Estimated by a model fitted to DFT

{"compound": "NbAs (101)/Tm (0001) stack", "method": "surrogate r²SCAN+rVV10", "W_sep [J/m2]": 3.78}
{"compound": "HoRh (110)/Pt (100) stack", "method": "surrogate r²SCAN+rVV10", "W_sep [J/m2]": 4.6}
{"compound": "MgAl₂Se₄ (0001)/Mg₂Si (111) stack", "method": "surrogate r²SCAN+rVV10", "W_sep [J/m2]": 0.29}
{"compound": "Ga₂Te₅ (101)/KO (010) stack", "method": "surrogate r²SCAN+rVV10", "W_sep [J/m2]": 0.46}